Estimates from a network trained on simulations.

[an ML model of a dielectric-dependent hybrid + spin-orbit coupling] La0.5Bi0.5GaO3/BaSnO3 heterojunction on LaAl0.5Ga0.5O3(001) (remark: this method failed a lab check): conduction-band offset (BaSnO3 minus La0.5Bi0.5GaO3) = -1.65 eV